Estimates from a network trained on simulations for materials that may not exist (not calculations):

compound; symmetry; case; theory; heat of solution from its element [eV]
cubic Pd; #225; single rhodium impurity atom; ML-DFT-r2SCAN; 0.22